| formula | theory | remark | unrelaxed work of separation [J m-2] |
|---|---|---|---|
| crystalline V<sub>3</sub>Zr gate electrode on Al<sub>2</sub>O<sub>3</sub> | ML-DFT (r2SCAN) | a learned potential made the glass | 3.9 |
| OsSr on amorphous HfO2 | ML-DFT (r2SCAN) | a learned potential made the glass | 2.3 |
| crystalline TaVC2 on amorphous HfO2 with 4.5 O/nm² between them | ML-DFT (r2SCAN) | a learned potential made the glass | 3.2 |
| GaTi gate electrode on HfO<sub>2</sub> | ML-DFT (r2SCAN) | a learned potential made the glass | 2.3 |
| largely disordered BaLa gate electrode on ZrO<sub>2</sub>, with 7 interfacial O atoms per nm² | ML-DFT (r2SCAN) | a learned potential made the glass | 3.7 |
| crystalline Mo<sub>3</sub>Ta gate electrode on HfSiO<sub>4</sub> | ML-DFT (r2SCAN) | a learned potential made the glass | 1.9 |
| crystalline Mn<sub>3</sub>V gate electrode on Al<sub>2</sub>O<sub>3</sub>, with 7 interfacial O atoms per nm² | ML-DFT (r2SCAN) | a learned potential made the glass | 1.8 |
| In3Mn on amorphous Al2O3 | ML-DFT (r2SCAN) | a learned potential made the glass | 0.4 |